Estimates for ideal, clean interfaces

formula, theory, remark, work of separation [J/m²]
Pd2Si(0001) (P-62m)/BAs(111)B (F-43m), estimated r2SCAN+rVV10, this method failed a lab check: work of separation, 2.4
Hf2Si(211) (I4/mcm)/RbHoS2(0001) (R-3m), estimated r2SCAN+rVV10, this method failed a lab check: work of separation, 0.3
LaCu2(10-11) (P6/mmm)/MnPd(001) (P4/mmm), estimated r2SCAN+rVV10, -, 2.7
PbBi2S4(001) (Pnma)/K2SiF6(110) (Fm-3m), estimated r2SCAN+rVV10, -, 0.2
Pnma Pt2Ge3(100) on P-6m2 MoP(10-11), estimated r2SCAN+rVV10, -, 2.9
Fm-3m Ni(111) on P4/nmm BaHfN2(001), estimated r2SCAN+rVV10, this method failed a lab check: work of separation, 1.1
Al(110) (Fm-3m)/Mo3Ge(100) (Pm-3n), estimated r2SCAN+rVV10, -, 3.9
TaIr3(100) (Pm-3m)/Si(111) (Fd-3m), estimated r2SCAN+rVV10, this method failed a lab check: work of separation, 4.5
La4Ti3O12(0001) (R-3)/BiVO4(11-1) (C2/c), estimated r2SCAN+rVV10, -, 0.9
W(100) (Im-3m)/V3Ge(100) (Pm-3n), estimated r2SCAN+rVV10, -, 5.4
Hf3Si2(100) (P4/mbm)/NiSi(001) (Pnma), estimated r2SCAN+rVV10, -, 3.7
Mo3Si(100) (Pm-3n)/FeP2(010) (Pnnm), estimated r2SCAN+rVV10, this method failed a lab check: work of separation, 3.6
InAs(110) (F-43m)/GaF3(10-14) (R-3c), estimated r2SCAN+rVV10, -, 0.7
Zr3Al3C5(0001) (P6_3/mmc)/PtGe2(110) (Pnnm), estimated r2SCAN+rVV10, -, 2
CuPd(110) on Nb2O5(111) (B-type pentoxide structure), estimated r2SCAN+rVV10, this method failed a lab check: a work of adhesion's change between two substrates, 1.1
CoSi(100) (P2_13)/PbS(100) (Fm-3m), estimated r2SCAN+rVV10, this method failed a lab check: work of separation, 1.5
SrNb4O6(001) (P4/mmm)/LaBi(100) (Fm-3m), estimated r2SCAN+rVV10, -, 0.8
Pm-3m Cu3Au(110) on I41/amd TiO2(101), estimated r2SCAN+rVV10, this method failed a lab check: work of separation, 1
Pm(0001) (P6_3/mmc)/KF(100) (Fm-3m), estimated r2SCAN+rVV10, this method failed a lab check: work of separation, 0.4
CaWO4(001)–Ag(111) interface, estimated r2SCAN+rVV10, this method failed a lab check: a work of adhesion's change between two substrates, 0.5
C2/m Pt3Si(11-1) on Fm-3m Au(100), estimated r2SCAN+rVV10, -, 2.9
Y2Si2O7(010) (C2/m)/AgI(110) (F-43m), estimated r2SCAN+rVV10, -, 0.8
Ag(100) (Fm-3m)/Nb5Se4(110) (I4/m), estimated r2SCAN+rVV10, -, 1.3
Mo-terminated SrMoO3(001)–Ir(001) interface, estimated r2SCAN+rVV10, "this method has passed no lab check, and failed one on pairs that react", 3.2